Q: What does ML-DFT (r2SCAN) give for IrTi$_{2}$Hf (space group Immm)?
A: The plasma frequency is 3.94 eV.

Q: What does ML-r2SCAN+U give for a ZnSO$_{4}$(110) slab (space group Cmcm) (from the bulk band edges)?
A: The ionization potential is 9.10 eV.

Q: What does ML-r2SCAN with hybrid band edges give for amorphous Zr0.8Al0.2O1.9 on monolayer WSe2 (remark: a learned potential made the glass; this method failed a lab check)?
A: The electron barrier is 1.16 eV.

Q: What does ML-DFT (r2SCAN) give for AgAsS2 (space group P-1)?
A: The hole mass is 1.44 m_e.

Q: What does ML-r2SCANh give for AlMg$_{2}$AgTe$_{4}$ (space group Pmn2$_{1}$)?
A: The energy of formation is -0.79 eV per atom.

Task: estimate the ML-r2SCAN+rVV10 result for a-BaO-La$_{2}$O$_{3}$ (29.9 mol% La$_{2}$O$_{3}$, balance BaO) (remark: a learned potential made the glass).
Answer: density 5.69 g/cm³

Task: estimate the ML-DFT (r2SCAN) result for a-Si$_{44}$Fe$_{35}$B$_{15}$Hf$_{6}$ (remark: a learned potential made the glass; the modulus is about 15% above a fully relaxed glass's).
Answer: Young's modulus 175 GPa

Task: estimate the ML-DFT (r2SCAN) result for Mg$_{3}$Er$_{4}$Si$_{2}$ (space group Cmmm) (remark: 4f levels left out).
Answer: predicted band gap 0.00 eV